{"formula": "Sc3Co4Zn2", "sg": "C2/m", "xc": "ML-r2SCAN", "rigidity modulus [GPa]": 42}
{"formula": "ZrTaNb6N8", "sg": "I4mm", "xc": "ML-r2SCAN", "orientation-averaged linear expansion coefficient α(300 K) [10⁻⁶/K]": 6}
{"formula": "iridium(111) in contact with sodium chloride (001)", "xc": "ML-r2SCAN+rVV10", "remark": "this method failed a lab check", "W_sep [J/m^2]": 0.5}
{"formula": "Sc4Pt3Ti", "sg": "P1", "xc": "ML-r2SCAN", "rigidity modulus [GPa]": 38}
{"formula": "amorphous silicon aluminum yttrium zirconium oxynitride (Si0.53Al0.19Y0.18Zr0.1O1.343N0.315)", "xc": "ML-r2SCAN", "remark": "a learned potential made the glass", "static relative permittivity εr": 10}
{"formula": "Co2MnTi2O8", "sg": "C2", "xc": "ML-r2SCAN+U, with HSE06's ε∞", "static k value": 19}
{"formula": "Cs2TiMo3O12", "sg": "C2", "case": "(110) surface", "xc": "ML-r2SCAN", "surface formation energy [J/m^2]": 0.2}
{"formula": "Ba4Sn2GeSb2O5", "sg": "P-31c", "xc": "ML-r2SCAN and r2SCAN+rVV10", "clamped-ion dielectric permittivity ε(∞)": 8}
{"formula": "2L-HfTe2", "xc": "ML-r2SCAN+rVV10", "remark": "this method failed a lab check", "work of separation W_sep [J/m^2]": 0.31}
{"formula": "tetragonal barium molybdate (001)/orthorhombic magnesium heptaboride (010) junction", "xc": "ML-r2SCAN+rVV10", "remark": "this method failed a lab check", "W_sep [J/m^2]": 1.5}
{"formula": "GaAlBN3", "sg": "P1", "case": "at 300 K", "xc": "ML-r2SCAN", "lattice thermal conductivity κ_pure of isotopically pure material [W m-1 K-1]": 59}
{"formula": "HfIrCu", "sg": "Cmcm", "case": "(130) surface", "xc": "ML-r2SCAN", "work function [eV]": 4.2}
{"formula": "SrLi6Te3S2", "sg": "P21/c", "xc": "ML-r2SCAN", "isotopically pure average lattice thermal conductivity at room temperature (r2SCAN, BTE) [W m-1 K-1]": 1.3}
{"formula": "Sc2TeS4", "sg": "I4/m", "xc": "ML-HSE06 with spin-orbit coupling where it matters, averaged at 300 K, over all directions", "average hole effective mass (HSE06) [m_0]": 0.9}
{"formula": "interface of LaxBi1−xScO3 (x = 0.5) with PbHfxTi1−xO3 (x = 0.5) on a (001) PbZr0.25Sn0.75O3 substrate", "xc": "an ML model of a dielectric-dependent hybrid with spin–orbit coupling", "remark": "this method failed a lab check", "band offset CBM(PbHf0.5Ti0.5O3) − CBM(La0.5Bi0.5ScO3) [eV]": -0.4}
{"formula": "Ni(001) on BaO-ended BaZrO3(001) (cubic perovskite structure)", "xc": "ML-r2SCAN+rVV10 with HSE06 band edges", "barrier height ΦBn [eV]": 1.6}